Estimates, from a fitted model

Columns: ML-estimated band gap [eV]; ML-estimated modulus of compression [GPa]
HgIn2O4: 2.4, 155
Al0.93Ga0.07As: 2.2, 74
K2BaGeTe4: 1.5, 17.6
Dy2Mn0.6VFe0.4O6: 1.2, 170
La0.07Mo0.93S2: 1.6, 59
GaP0.71Sb0.29: 1.7, 78
Li2ZrPbS4: 1.9, 48.3
Mg5B3S9F: 3.6, 53
K5PO4S: 4.0, 29.0
Cr2Zn2S5: 1.8, 76
Yb3.76Lu0.24Si3O12: 4.2, 151
Ag3Rb3S7.6Se0.4Ta2: 2.5, 19.4
Al0.95Ga0.05Sb0.51As0.49: 1.6, 66
Ir0.95Fe0.05As3: 0.59, 151
GaHO1.97S0.03: 4.9, 116
EuCo3La4O12: 1.4, 152
SnPb1.84Li0.16Se3: 0.26, 49.9
AlZn2CuS4 (I-4): 3.2, 87
SrIn2Se4: 2.4, 32.5
TbAsS4 (I4_1/acd): 2.3, 47.3
KBiSe2O8: 3.5, 42.8
SrPdI4O12 (P1): 1.9, 32.5
AlV(SeO4)2: 2.8, 40.3
Ba3Sm2As4S16: 2.5, 31.7
SrMoSe4: 1.4, 33.6
PbAg2BaSe4: 1.1, 36.7
Zn0.88Hg0.12Te: 1.6, 48.7
P0.99Sn3I0.01FO5 (P2_1/c): 3.6, 20.6
Na5WI0.06N0.94O4: 3.4, 44.8
BiCo10B6Te3O27: 2.8, 96
Tl4YbPS6: 1.7, 27.1
BaSn0.78Ge0.22Cu2Se4: 1.6, 44.2